Estimates, from a fitted model

Columns: ML-estimated band gap [eV]; ML-estimated enthalpy of formation [eV/atom]
FePS4 1.70, -0.43
Ba4Sb3S8H 2.19, -1.31
K2GaSi2O6F 6.51, -2.86
SrScCu0.99Na0.01S3 2.20, -1.85
K2Al3MoI3Cl24 2.20, -1.17
Ba0.9Ca0.1O 4.18, -2.90
P63mc GaN0.61P0.39 1.93, -0.54
In0.2Ga1.8HgSe4 1.89, -0.61
Nd2MnNiO6 1.47, -2.81
NaScSb2S6 1.64, -0.92
InP0.97Sb0.03 1.28, -0.34
Mn0.97Mg0.03SiN2 3.60, -1.04
Cu2In2Cl6 2.37, -1.03
Ca3Ni2O7 0.99, -2.09
BiOBr0.88I0.12 2.24, -1.15
RbIr0.99Pt1.01S4 1.35, -0.65
K3LiSn3Se8 2.12, -0.88
KAg3S2 (C2/m, monoclinic) 1.29, -0.50
K2MoSe4 1.76, -0.87
In0.9Ga0.1Sb0.25P0.75 0.96, -0.28
Mo0.6W0.4S1.44Se0.56 1.84, -0.89
SmTlV2S6 0.76, -1.24
Hf0.95TePb0.05Se 0.44, -1.18
Al0.03Cd0.9Sb0.1Te0.97 1.28, -0.45
Tl2SbAgS4 (Fddd, orthorhombic) 1.71, -0.27
Nd2MnWO6 0.91, -2.94
HoGaO3 5.09, -3.14
SeBr2 2.30, -0.21
AgBiS1.8Se0.2 0.91, -0.27
AlTlNi2Te4O12 3.52, -1.43
ScBa0.06Cu0.94Ca0.03O2 3.75, -2.69
OSe (P42/m, tetragonal) 2.93, -0.52